Estimates for ideal, clean interfaces

P-62m TaN(10-11) on P63mc GaN(11-20)
functional: surrogate r2SCAN+rVV10
remark: this method failed a lab check: work of separation
work of separation: 2.2 J/m²

orthorhombic zirconium pentatelluride (010) deposited on cubic iron(110)
functional: surrogate r2SCAN+rVV10
work of separation: 1.45 J/m²

indium oxide (0001) (corundum type)–magnesium(0001) interface
functional: surrogate r2SCAN+rVV10
remark: this method failed a lab check: a work of adhesion's change between two substrates
work of separation: 2.1 J/m²

Cmcm BaPdS2(110) on P-3m1 MgCl2(0001)
functional: surrogate r2SCAN+rVV10
work of separation: 0.23 J/m²

tetragonal dimolybdenum nitride (101) deposited on cubic barium zirconate (110)
functional: surrogate r2SCAN+rVV10
remark: this method failed a lab check: work of separation
work of separation: 2.05 J/m²

O-terminated delafossite-type PtCoO<sub>2</sub>(0001)–osmium(0001) interface
functional: surrogate r2SCAN+rVV10
remark: this method has passed no lab check, and failed one on pairs that react
work of separation: 3.31 J/m²

rhombohedral copper indium oxide (01-12) deposited on orthorhombic strontium zinc oxide (001)
functional: surrogate r2SCAN+rVV10
work of separation: 2.38 J/m²

P4/mbm Nb3B2(110) on Fm-3m NdSb(100)
functional: surrogate r2SCAN+rVV10
work of separation: 2.4 J/m²